Surrogate-model predictions

Within ML-r2SCAN+rVV10, HoRh(110) [Pm-3m] deposited on Cu<sub>2</sub>O(110) [Pn-3m] (remark: this method failed a lab check: work of separation) is found to have an interfacial work of separation of 2.96 J/m². Hf<sub>2</sub>Te(100) [C2/m] deposited on Ti<sub>3</sub>Ge(110) [I-4] was studied in ML-r2SCAN+rVV10, where its interfacial work of separation equals 2.39 J/m². GaAs(100) [F-43m] deposited on Ba<sub>3</sub>In<sub>2</sub>O<sub>6</sub>(001) [I4/mmm] was studied in ML-r2SCAN+rVV10, where its interfacial work of separation equals 1.02 J/m². Sb<sub>2</sub>Te(0001) [P-3m1] deposited on ThGe(100) [Fm-3m] was studied in ML-r2SCAN+rVV10, where its interfacial work of separation equals 0.82 J/m². I4/mcm W2B(211) on P63/mmc Ti2AlN(0001) was studied in ML-r2SCAN+rVV10, where its interfacial work of separation equals 5.43 J/m². Within ML-r2SCAN+rVV10, TiSe<sub>2</sub>(0001) [P-3m1] deposited on Ba<sub>2</sub>PbO<sub>4</sub>(112) [I4/mmm] (remark: this method failed a lab check: work of separation) is found to have an interfacial work of separation of 0.37 J/m². Within ML-r2SCAN+rVV10, Si<sub>3</sub>Ge(112) [P-4m2] [diamond structure (110)] deposited on TiNb<sub>3</sub>O<sub>6</sub>(10-11) [R-3] is found to have an interfacial work of separation of 1.77 J/m². Co<sub>2</sub>Al<sub>9</sub>(101) [P2<sub>1</sub>/c] deposited on Hf(0001) [P6<sub>3</sub>/mmc] was studied in ML-r2SCAN+rVV10, where its interfacial work of separation equals 3.97 J/m². Y<sub>2</sub>C<sub>3</sub>(110) [I-43d] deposited on LiPd(0001) [P-6m2] was studied in ML-r2SCAN+rVV10, where its interfacial work of separation equals 2.7 J/m². Os(10-10) [P6<sub>3</sub>/mmc] deposited on ScTe(10-10) [P6<sub>3</sub>/mmc] was studied in ML-r2SCAN+rVV10, where its interfacial work of separation equals 2.1 J/m². Within ML-r2SCAN+rVV10, P4/mbm Nb3B2(111) on Fm-3m CaO(100) (remark: this method failed a lab check: work of separation) is found to have an interfacial work of separation of 1.19 J/m². Within ML-r2SCAN+rVV10, ThN(100) [Fm-3m] deposited on NbAu<sub>2</sub>(11-20) [P6/mmm] is found to have an interfacial work of separation of 2.78 J/m². LaRhO<sub>3</sub>(001) [Pnma] deposited on Sr<sub>2</sub>Nb<sub>2</sub>O<sub>7</sub>(010) [Cmc2<sub>1</sub>] was studied in ML-r2SCAN+rVV10, where its interfacial work of separation equals 1.19 J/m². I41md NbAs(103) on I4/mmm ZrAl3(001) was studied in ML-r2SCAN+rVV10, where its interfacial work of separation equals 2.24 J/m². Within ML-r2SCAN+rVV10, LaRh<sub>2</sub>(111) [Fd-3m] deposited on Ca<sub>4</sub>Sb<sub>2</sub>O(001) [I4/mmm] (remark: this method failed a lab check: work of separation) is found to have an interfacial work of separation of 1.53 J/m². Within ML-r2SCAN+rVV10, Si<sub>3</sub>Ge(110) [P-4m2] [diamond structure (100)] deposited on BaMoO<sub>4</sub>(112) [I4<sub>1</sub>/a] is found to have an interfacial work of separation of 0.89 J/m². Within ML-r2SCAN+rVV10, LiPb(01-12) [R-3m] deposited on Co<sub>2</sub>MnSi(110) [Fm-3m] is found to have an interfacial work of separation of 1.85 J/m². Cr<sub>3</sub>Si(110) [Pm-3n] deposited on Sn(101) [I4<sub>1</sub>/amd] was studied in ML-r2SCAN+rVV10, where its interfacial work of separation equals 3.65 J/m². Ir<sub>3</sub>Ge<sub>7</sub>(100) [Im-3m] deposited on BaO<sub>2</sub>(001) [I4/mmm] was studied in ML-r2SCAN+rVV10 (remark: this method failed a lab check: work of separation), where its interfacial work of separation equals 1.25 J/m². Ag(111) [Fm-3m] deposited on MnPd(001) [P4/mmm] was studied in ML-r2SCAN+rVV10, where its interfacial work of separation equals 2.46 J/m². RbYS<sub>2</sub>(0001) [R-3m] deposited on AlP(110) [F-43m] was studied in ML-r2SCAN+rVV10, where its interfacial work of separation equals 0.22 J/m². InP(100) [F-43m] deposited on GaAs(100) [F-43m] was studied in ML-r2SCAN+rVV10, where its interfacial work of separation equals 2.44 J/m². Within ML-r2SCAN+rVV10, Zr<sub>2</sub>Ni(101) [I4/mcm] deposited on LaAsTe(101) [Pnma] (remark: this method failed a lab check: work of separation) is found to have an interfacial work of separation of 1.9 J/m². Within ML-r2SCAN+rVV10, CoSn(0001) [P6/mmm] deposited on Gd<sub>2</sub>BiO<sub>2</sub>(103) [I4/mmm] is found to have an interfacial work of separation of 1.75 J/m².